# Predictions of a model fitted to DFT for known or invented materials

Calculations on the hexagonal BiCaKF6 (10-10) surface (P-6) (from the bulk band edges) with ML-DFT (r2SCAN) yield a VBM depth below vacuum of 6.84 eV.

With ML-r2SCAN+rVV10, quasi-harmonic to first order, we obtain for wurtz-stannite HgCu2SiSe4 an average linear CTE at room temperature (r2SCAN) of 10.1 ppm/°C.

With an ML model of a learned potential, we obtain for glassy 49.1Sc2O3·26.3Ta2O5·24.6SiO2 a mass density of 5.02 g cm⁻³.

With ML-r2SCAN+rVV10, we obtain for the orthorhombic PtGe (201) surface (Pnma) a workfunction of 4.95 eV.